Estimates only: a machine-learned model predicted what each named method would give, and no value below is a calculation or measurement. Some random noise has been added.

[ML-estimated HSE06] The interstitial detachment energy (cost of moving the added interstitial far from the cluster, all species neutral) for the defect in Ge made by adding the Mn interstitial to a vacancy whose nearest neighbours include one Ga is 3.26 eV.
The ML-estimated HSE06 data give the interstitial trapping energy for the defect in silicon made by adding the Ag interstitial to a complex of one vacancy and one Be on adjoining lattice sites (remark: all defects neutral) as 4.4 eV.
For the interfacial segregation energy (energy at the preferred interface site, taking the semiconductor interior as zero) for an interface between Gd3Si5 (AlB2 type with ordered vacancies) and Si(110) containing B substituting for Si (remark: an idealized interface), the ML-estimated r2SCAN value is about -1.3 eV.
The ML-estimated r2SCAN data give the best-site segregation energy for the LaGa2/Si(001) heterointerface hosting interstitial C (remark: an idealized interface) as about -1.68 eV.
Based on ML-estimated r2SCAN+rVV10, the impurity-modified work of separation for Al3Sc(111) on α-cristobalite-type SiO2(001) with 13.2 atoms/nm² of F where the two meet (remark: this method failed a lab check: a work of adhesion's change between two substrates) is estimated at 1.56 J/m2.
Note that the ML-estimated r2SCAN relaxed separation work (lower of the values for leaving the impurity on the film or on the substrate) for Nb(110)/rock salt-type LiF(110) with 9.0e14 N atoms per square centimetre between film and substrate (remark: not checked against measurements) is 1.38 J/m².
With ML-estimated HSE06, the neutral complex binding energy for the B interstitial and a single Be atom replacing Si side by side in SiGe (F-43m) is 1.9 eV.
ML-estimated r2SCAN | one Zn atom in an interstitial position in the interfacial region of MoSi2/Ge(111) (remark: an idealized interface) | segregation energy per atom (most stable interface position minus a position inside the semiconductor) | about -1.71 eV
As for F at an interstitial site added to the vacancy-dopant cluster Te3V in Ge (Fd-3m), the neutral-interstitial binding energy with ML-estimated HSE06 comes out at 1.9 eV.
Modelling the Y-on-Si substitution next to Pd occupying one Si site in silicon with ML-estimated HSE06, one finds that the pair dissociation energy (energy needed to split the neutral pair into isolated neutral defects) is 2.4 eV.
[ML-estimated HSE06] The neutral complex binding energy for bixbyite Sc2O3 containing the V_Sc defect and substitutional Cu on the Sc site as nearest neighbours is -0.08 eV.
The binding energy (energy released when two neutral defects form a neutral pair) obtained with ML-estimated HSE06 for one Cd atom in place of a host Zr atom paired with a single P atom replacing Si at nearest-neighbour distance in ZrSiO4 is 5.84 eV.
The ML-estimated r2SCAN+rVV10 work of adhesion (energy per area to part the interface into relaxed surfaces, leaving the impurity where the energy is lower) for the Y(0001)/TaN(10-11) (ε-TaN structure) interface after the addition of 7.2e14 atoms/cm² of S (remark: this method has passed no lab check, and failed one on pairs that react) is about 2.9 J/m2.
The defect-defect binding energy for Ge (Fd-3m) with an interstitial S atom sitting right next to one S atom in an interstitial position (remark: all defects neutral), according to ML-estimated HSE06, is 0.84 eV.
In this work, the best-site segregation energy for N occupying one Si site at the interface between Zn (hcp) and Si(111) (remark: an idealized interface) at the ML-estimated r2SCAN level is -1.77 eV.
For the defect-pair binding energy (all species neutral, positive for attraction) for a single Ca atom replacing Hf and an extra Ag atom between lattice sites on neighbouring sites in monoclinic HfO2, the ML-estimated HSE06 value is 5.70 eV.
